Machine-learning estimates, not calculations

1. R-3m PdCoO2(01-15) on Pm-3m TiRu(100): estimated r²SCAN+rVV10 work of separation W_sep 4.8 J/m^2
2. Ta2AlC(0001)/TiTe2(0001): estimated r²SCAN+rVV10 work of separation W_sep 1.9 J/m^2
3. I41/a ZrGeO4(112) on I41/amd TbVO4(100): estimated r²SCAN+rVV10 work of separation W_sep 1.7 J/m^2
4. Ir(001) on VB(111) (CrB structure): estimated r²SCAN+rVV10 (remark: this method has passed no lab check, and failed one on pairs that react) work of separation W_sep 6.2 J/m^2
5. NiS(10-11)/ScNi2(111): estimated r²SCAN+rVV10 work of separation W_sep 3.6 J/m^2
6. PdTe(10-11)/Sr3SiO(100): estimated r²SCAN+rVV10 (remark: this method failed a lab check: work of separation) work of separation W_sep 1.5 J/m^2
7. VB(010)/CoGe2(111): estimated r²SCAN+rVV10 work of separation W_sep 3.6 J/m^2
8. ZrRu(100)/Ta3Al2C(100): estimated r²SCAN+rVV10 work of separation W_sep 5.7 J/m^2
9. Ge2ON2(110)/CaWO4(001): estimated r²SCAN+rVV10 work of separation W_sep 1.5 J/m^2
10. BAs(110)/BiInO3(100): estimated r²SCAN+rVV10 work of separation W_sep 1.7 J/m^2
11. Sb2TeSe2(0001)/Ba2ZnSb2(110): estimated r²SCAN+rVV10 work of separation W_sep 0.4 J/m^2
12. LiGa(111)/PtTe(0001): estimated r²SCAN+rVV10 work of separation W_sep 0.8 J/m^2
13. P213 RhSi(110) on Fm-3m RbF(100): estimated r²SCAN+rVV10 (remark: this method failed a lab check: work of separation) work of separation W_sep 0.5 J/m^2
14. Fm-3m Rh2P(110) on Pmmn Cu3Al(001): estimated r²SCAN+rVV10 work of separation W_sep 2.8 J/m^2
15. Ta2B(101)/Ni2Si(101): estimated r²SCAN+rVV10 work of separation W_sep 4.6 J/m^2
16. Sc(0001) on B-ended ScB2(11−21) (aluminium diboride structure): estimated r²SCAN+rVV10 (remark: this method has passed no lab check, and failed one on pairs that react) work of separation W_sep 4.7 J/m^2
17. Ni3B(010)/RuO2(100): estimated r²SCAN+rVV10 work of separation W_sep 3.3 J/m^2
18. IrSi(101)/HfN(100): estimated r²SCAN+rVV10 work of separation W_sep 2.8 J/m^2
19. Pnnm InS(100) on P-42m AgIn5Se8(001): estimated r²SCAN+rVV10 work of separation W_sep 0.2 J/m^2
20. ZnCN2(100)/InGaN2(100) [wurtzite (11-20)]: estimated r²SCAN+rVV10 work of separation W_sep 0.7 J/m^2
21. Ti3Ge(110)/ZrSi(010): estimated r²SCAN+rVV10 work of separation W_sep 2.8 J/m^2
22. CrO2(100)/GeSe(100): estimated r²SCAN+rVV10 (remark: this method failed a lab check: work of separation) work of separation W_sep 0.7 J/m^2
23. CrB4(101)/VNi3(001): estimated r²SCAN+rVV10 work of separation W_sep 4.8 J/m^2
24. K2PtCl4(111)/RbHoSe2(10-11): estimated r²SCAN+rVV10 work of separation W_sep 0.6 J/m^2
25. Ag3Sn(001)/Zr3AlN(001): estimated r²SCAN+rVV10 work of separation W_sep 2.3 J/m^2
26. cubic CdSe(111)A/B(10-11): estimated r²SCAN+rVV10 work of separation W_sep 1.6 J/m^2
27. ScAl3(111)/InVO4(010): estimated r²SCAN+rVV10 (remark: this method failed a lab check: work of separation) work of separation W_sep 2.1 J/m^2
28. Ta2B(101)/ZrC(100): estimated r²SCAN+rVV10 work of separation W_sep 3.3 J/m^2
29. FePd(001)/WTe2(001): estimated r²SCAN+rVV10 work of separation W_sep 1.5 J/m^2
30. TiSi2(111) (Fddd)/Sm(0001): estimated r²SCAN+rVV10 work of separation W_sep 2.7 J/m^2
31. BaAg2(011)/Ta2Te3(20-1): estimated r²SCAN+rVV10 work of separation W_sep 1 J/m^2
32. BaS3(001)/ferroelectric orthorhombic HfO2(100): estimated r²SCAN+rVV10 work of separation W_sep 0.7 J/m^2